Estimates from a network trained on simulations for materials that may not exist (not simulated directly):

| Formula | Space group | Case | Theory | Result |
|---|---|---|---|---|
| Ru2NiAu3 | No. 156 | - | ML-DFT (r2SCAN) | spectral width of the hyperbolic regime 0.000 eV |
| Hf4MoCu3 | No. 123 | - | ML-DFT (r2SCAN) | ν 0.340 |
| (001) CoPTe surface | No. 61 | - | ML-DFT (r2SCAN) | height of occupied surface states above the valence-band maximum (VBM) 0.164 eV |
| Ca7MnCu32BiIr7 | R-3 | - | ML-DFT (r2SCAN) | density of states at the Fermi energy including spin-orbit interaction 0.407 per eV per atom |
| ZnNb2(P2O7)3 | No. 14 | neutral missing Nb atom, Nb-rich | ML-DFT (r2SCAN) | unrelaxed formation energy E_f 19.2 eV |
| BiIn2SbTe4 | No. 10 | - | ML-r2SCAN+rVV10 | ε_2 at 1.25 eV excluding the intraband (Drude) term 75 |
| Cu3S2(SeS4) | No. 87 | - | ML-r2SCAN+U | maximum spin moment within an atomic sphere 0.38 μB |
| La4Zn6Cu3Ni2Sn4 | Pmma | - | ML-DFT (r2SCAN) | ⟨ε_2^inter⟩ (800–2500 nm) 34.4 |
| Ta4NiB | No. 124 | - | ML-DFT (r2SCAN) | CIELAB lightness 79.8 |
| TiCr14Ga | No. 65 | - | ML-DFT (r2SCAN) | λ × ρ_0 39.8 ×10⁻¹⁶ Ω m² |
| Cu6Rh5Zn | No. 71 | - | ML-DFT (r2SCAN) | ε_2 at 3 eV excluding the intraband (Drude) term 12.4 |
| N14H32Br6As2Se | No. 2 | - | ML-r2SCAN+rVV10 shifted to the HSE06 gap | direct absorption edge (α = 10 μm⁻¹) 4.05 eV |